Estimates from a network trained on simulations (not calculations):

[ML-r²SCAN+rVV10 with HSE06 band edges] PdTe2/PdS2 monolayer junction (remark: this method failed a lab check): electron barrier = 0.73 eV